# A fitted model's guesses for known or invented materials (not first-principles results)

Crystal & Space group & Case & Functional & Remark & Result \\
\hline
monolayer ZrSe3 on Tl(10-10) & - & - & ML-r2SCAN+rVV10 & - & unrelaxed work of separation 0.79 J/m² \\
Ca2Ni6Sn3C2 & I-4m2 & - & ML-r²SCAN & without LO-TO splitting & highest zone-center phonon frequency 835 cm-1 \\
ordered Zn$_{0.5}$Hg$_{0.5}$Fe$_{2}$O$_{4}$ & R3m & - & ML-r2SCAN+U and HSE06 & - & static dielectric constant 18.2 \\
amorphous Sn51In35Si9Zn5 oxide & - & - & ML-r2SCAN+rVV10 & a learned potential made the glass & Young's modulus 114 GPa \\
rhombohedral CuAlO$_{2}$(01$\bar{1}$2) on a Na$_{3}$As(10$\bar{1}$0) substrate & - & - & ML-r2SCAN+rVV10 & this method failed a lab check & work of separation 0.55 J/m² \\
Th$_{2}$N$_{2}$Se & I4/mmm & - & ML-r²SCAN & without LO-TO splitting & highest zone-center phonon frequency 545 cm-1 \\
melt-quenched amorphous As$_{54}$S$_{35}$Sb$_{11}$ & - & - & ML-r2SCAN+D3 & a learned potential made the glass & estimated gap without tail states 1.54 eV \\
melt-quenched amorphous Ca$_{7}$Sb$_{8}$Te$_{85}$ & - & - & ML-r2SCAN+rVV10 & a learned potential made the glass & density 5.64 g/cm³ \\
Nb$_{4}$TlRu$_{2}$O$_{14}$ & R$\bar{3}$m & - & ML-r²SCAN & - & formation energy -2.24 eV/atom \\
Cu$_{3}$Au(111) in contact with HfO$_{2}$($\bar{1}$11) (baddeleyite structure) & - & - & ML-r2SCAN+rVV10 with HSE06 band edges & - & electron barrier 2.10 eV \\
ScSbCl$_{8}$ & P$\bar{1}$ & (001) surface & ML-r2SCAN+rVV10 & - & ionization energy 8.20 eV \\
melt-quenched amorphous La$_{0.75}$Al$_{0.25}$O$_{x}$N$_{y}$ (N/(N+O) = 0.05) & - & - & ML-r2SCAN+rVV10 & a learned potential made the glass & formation energy -3.47 eV/atom \\